{"formula": "tetragonal Mn2CoIr9(001) surface", "sg": "P4/mmm", "xc": "ML-r²SCAN", "work function [eV]": 4.85}
{"formula": "La(001)/ZrO2(110) (polar orthorhombic hafnia structure) stack", "xc": "ML-r²SCAN+rVV10 with HSE06 band edges", "barrier height Φ_Bn [eV]": 1.00}
{"formula": "cubic CdS2", "sg": "Pa-3", "xc": "ML-HSE06", "estimated bandgap [eV]": 2.20}
{"formula": "ScGa3 in contact with AlGaSb2(110)", "xc": "ML-r²SCAN", "interface energy per unit area [J m⁻²]": 0.63}